Predictions of a model fitted to DFT for materials that may not exist (not calculations):

We ran ML-r2SCAN+rVV10 on amorphous In84Sn13Ga3 oxide (remark: a learned potential made the glass) and found that its elastic modulus is 111 GPa.
We ran ML-r²SCAN on a-Ca52Sr22Zr26 (remark: a learned potential made the glass; the modulus is about 15% above a fully relaxed glass's) and found that its elastic modulus is 19.7 GPa.
When non-crystalline 76.5ZrO2-22.2Lu2O3-1.2Bi2O3 (mol%) is calculated with ML-r2SCAN+rVV10 (remark: a learned potential made the glass), the elastic modulus is 131 GPa.
We ran ML-r2SCAN+rVV10 on amorphous Zn77N23 at 2.514 g/cm³ (remark: a learned potential made the glass) and found that its elastic modulus is 116 GPa.